Compound  Space group  Theory  Atomic volume [Å³/atom]
tetragonal Ca3InSi3P2  I4/mmm  ML-r2SCAN  22.5
trigonal indium molybdate (In2Mo3O12)  P3m1  ML-r2SCAN  17.6